* rhombohedral LaIrPd2Al4 [R-3m, rhombohedral]: ML-r²SCAN C_abs/V of a small sphere in water (700–1350 nm) 6.31 μm²/μm³
* Mg3Au2 [I41]: ML-r²SCAN C_abs/V of a small sphere in water (700–1350 nm) 2.55 μm²/μm³
* monoclinic Ir2CuB2 [C2, monoclinic]: ML-r²SCAN C_abs/V of a small sphere in water (700–1350 nm) 4.85 μm²/μm³
* LaCo6P [P42nm]: ML-r²SCAN C_abs/V of a small sphere in water (700–1350 nm) 4.17 μm²/μm³
* In12Sn6Bi [R-3m]: ML-r²SCAN C_abs/V of a small sphere in water (700–1350 nm) 1.72 μm²/μm³
* HfRu3Si [Pm-3m]: ML-r²SCAN C_abs/V of a small sphere in water (700–1350 nm) 6.23 μm²/μm³
* Li2GeTe3 [Imm2]: ML-r2SCAN+rVV10 C_abs/V of a small sphere in water (700–1350 nm) 6.11 μm²/μm³
* hexagonal DyPtTl [P-62m, hexagonal]: ML-r²SCAN C_abs/V of a small sphere in water (700–1350 nm) 5.73 μm²/μm³
* monoclinic Yb3Zn9Ni10Pt2 [Cm, monoclinic]: ML-r²SCAN C_abs/V of a small sphere in water (700–1350 nm) 4.38 μm²/μm³
* Ta4PdSi [I422]: ML-r²SCAN C_abs/V of a small sphere in water (700–1350 nm) 4.38 μm²/μm³
* tetragonal SrIrPtAl2 [P4/nmm, tetragonal]: ML-r²SCAN C_abs/V of a small sphere in water (700–1350 nm) 5.39 μm²/μm³
* orthorhombic La3NiIr3 [Imm2, orthorhombic]: ML-r²SCAN C_abs/V of a small sphere in water (700–1350 nm) 3.97 μm²/μm³
* tetragonal Nd2ScSi2 [P4/mbm, tetragonal]: ML-r²SCAN C_abs/V of a small sphere in water (700–1350 nm) 5.28 μm²/μm³
* cubic CuMnRuIr [F-43m, cubic]: ML-r²SCAN C_abs/V of a small sphere in water (700–1350 nm) 2.93 μm²/μm³
* orthorhombic SrRh2Al5 [Immm, orthorhombic]: ML-r²SCAN C_abs/V of a small sphere in water (700–1350 nm) 4.75 μm²/μm³
* orthorhombic TiCrNi2Te2Se2 [Cmmm, orthorhombic]: ML-r2SCAN+rVV10 C_abs/V of a small sphere in water (700–1350 nm) 5.55 μm²/μm³